compound	space group	system	theory	result
LaPdPt3B	P6/mmm	-	ML-DFT-r2SCAN	reflectance (λ = 650 nm) 57.6 %
BAs(100) covered by Mn5Ge3(10-10)	-	-	ML-r2SCAN+rVV10	minimum atom–atom distance between film and substrate 2.07 Å
Am(OH)2Cl	P21/m	-	ML-r2SCAN shifted to the HSE06 gap	optical absorption edge at 1 μm⁻¹ (direct transitions only) 3.21 eV
Sr2Zn4GaFe15Si4Ge	Immm	-	ML-DFT-r2SCAN	solar absorptance of an opaque sample 42.5 %
CdBiSb	C2	-	ML-r2SCAN+rVV10	volume-normalised absorption cross-section of a small spherical particle in water over 400–700 nm 9.5 μm²/μm³
HgAs4O7	Pmn21	-	ML-DFT-r2SCAN	maximum e31,f 0.37 C m⁻²
Y6IrTe5	C2/m	-	ML-DFT-r2SCAN	reflectance (λ = 633 nm) 27.4 %
Li4IrTcO6	C2	-	ML-r2SCAN and HSE06	ionic part of the relative permittivity 11.6
Mg2HgZnS4	I-42m	at 300 K	ML-DFT-r2SCAN	frequency ω at which the normalized cumulative κL reaches 50% 45.1 cm⁻¹
RbCsAl2Cl8	R-3	-	ML-r2SCAN + SOC	r²SCAN bandgap including SOC 6.27 eV
Pd5ZnS	P4/mmm	-	ML-DFT-r2SCAN	average phonon frequency ⟨ω⟩ 152 cm⁻¹
AgCO2Br3	Pbcm	-	ML-r2SCAN shifted to the HSE06 gap	ideal solar cell efficiency η (thickness L = 0.5 μm, direct absorption) 0.7 %